Machine-learning estimates, not calculations

Formula	Space group	Case	Functional	Remark	Result
anatase titanium(IV) oxide	-	Li substitutional on Ti paired with the Li interstitial	ML-predicted hybrid DFT (HSE06)	shallow levels aren't counted	transition level above valence band (+2/+1) 0.87 eV
4H-carborundum	P63mc	P substitutional on C paired with the Cu interstitial	estimated hybrid DFT (HSE06)	shallow levels aren't counted	transition level above valence band (+2/0) 2.13 eV
β-Si3N4	P63/m	P on Si's site next to interstitial Cr	surrogate hybrid DFT (HSE06)	-	binding energy (positive if they attract) (P_Si(+1) + Cr_i(0) → P_Si–Cr_i(+1)) 0.9 eV
zinc blende gallium monophosphide	-	In substitutional on Ga paired with the F interstitial	ML-estimated hybrid DFT (HSE06)	-	binding energy (positive if they attract) (between neutral defects) 0.07 eV
diamond cubic Si	Fd-3m	interstitial Cr next to interstitial Ni	ML-predicted hybrid DFT (HSE06)	-	binding energy (positive if they attract) (Cr_i(+1) + Ni_i(0) → Cr_i–Ni_i(+1)) 0.22 eV
β-Ga2O3	C2/m	Ge on Ga's site next to interstitial Fe	ML-hybrid DFT (HSE06)	-	binding energy (positive if they attract) (Ge_Ga(+1) + Fe_i(+2) → Ge_Ga–Fe_i(+3)) -0.81 eV
monoclinic hafnium dioxide	P21/c	In substitutional on Hf paired with the Cr interstitial	ML-estimated hybrid DFT (HSE06)	shallow levels aren't counted	transition level below conduction band (-2/-3) 0.2 eV
B1 magnesium monoxide	-	O vacancy defect paired with the C interstitial	ML-hybrid DFT (HSE06)	-	binding energy (positive if they attract) (v_O(0) + C_i(-1) → v_O–C_i(-1)) 2.01 eV
rutile germanium oxide	P42/mnm	La substitutional on Ge paired with a Se substitutional on O	ML-estimated hybrid DFT (HSE06)	shallow levels aren't counted	transition level above valence band (+3/+1) 1.07 eV
monoclinic zirconium oxide	P21/c	interstitial vanadium diffusion, 5+ charge state	estimated hybrid DFT (HSE06)	-	migration barrier 1.92 eV
c-indium sesquioxide	-	Mo substitutional on In paired with a P substitutional on In	estimated hybrid DFT (HSE06)	-	binding energy (positive if they attract) (between neutral defects) 0.44 eV
quartz (silicon(IV) oxide)	P3221	Se substitutional on O paired with a Sr substitutional on Si	surrogate hybrid DFT (HSE06)	-	binding energy (positive if they attract) (Se_O(0) + Sr_Si(-1) → Se_O–Sr_Si(-1)) 2.39 eV
cubic scandium(III) oxide	Ia-3	In substitutional on Sc paired with a Mn substitutional on Sc	surrogate hybrid DFT (HSE06)	-	binding energy (positive if they attract) (In_Sc(0) + Mn_Sc(+1) → In_Sc–Mn_Sc(+1)) 0.09 eV
hexagonal lanthanum(III) oxide	P-3m1	interstitial Nb diffusion, 4+ charge state	ML-estimated DFT (r2SCAN)	-	migration barrier 1.9 eV
cubic diamond (carbon)	-	Sb substitutional paired with the Cu interstitial	ML-hybrid DFT (HSE06)	-	binding energy (positive if they attract) (Fermi level at the conduction band's bottom) 1.81 eV
Si2N2O	Cmc21	Sr migration by the interstitial mechanism, orthorhombic, charge +2	ML-estimated DFT (r2SCAN)	-	migration barrier 1.08 eV
cubic Y2O3	Ia-3	Sr on Y's site next to interstitial F	surrogate hybrid DFT (HSE06)	-	binding energy (positive if they attract) (Sr_Y(0) + F_i(+1) → Sr_Y–F_i(+1)) 0.77 eV
Cu2O	Pn-3m	Cd on Cu's site next to W on Cu's site	ML-estimated hybrid DFT (HSE06)	-	binding energy (positive if they attract) (Cd_Cu(0) + W_Cu(0) → Cd_Cu–W_Cu(0)) 0.51 eV
orthorhombic yttrium(III) fluoride	Pnma	interstitial As diffusion, 3+ charge state	ML-hybrid DFT (HSE06)	-	migration barrier 1.73 eV
wurtzite AlN	P63mc	C on Al's site next to Se on N's site	estimated hybrid DFT (HSE06)	shallow levels aren't counted	transition level below conduction band (+1/0) 2.32 eV
zinc blende gallium(III) antimonide	-	In substitutional on Ga paired with a Sr substitutional on Ga	ML-hybrid DFT (HSE06)	-	binding energy (positive if they attract) (Fermi level at the valence band's top) -0.05 eV
h-boron nitride	-	Br substitutional on N paired with a N vacancy defect	surrogate hybrid DFT (HSE06)	shallow levels aren't counted	transition level above valence band (+3/+2) 1.07 eV
zircon-type ZrSiO4	I41/amd	interstitial As diffusion, 1+ charge state	ML-estimated hybrid DFT (HSE06)	-	migration barrier 0.72 eV
antiferrodistortive strontium titanium oxide	-	Fe substitutional on Ti paired with an Y substitutional on Sr	estimated hybrid DFT (HSE06)	shallow levels aren't counted	transition level above valence band (+2/+1) 0.81 eV